Estimates for ideal, clean interfaces

Formula, Theory, Remark, Work of separation [J m-2]
Im-3m Cr(110) on P-6m2 NbN(10-10), estimated r²SCAN+rVV10, -, 4.32
MgPd(110)/YCuO2(11-20) stack, estimated r²SCAN+rVV10, this method failed a lab check: work of separation, 1.23
YAg(110)/Ca3BiN(100) stack, estimated r²SCAN+rVV10, this method failed a lab check: work of separation, 1.5
LaB6(111)/Cr2AlC(0001) stack, estimated r²SCAN+rVV10, -, 4.33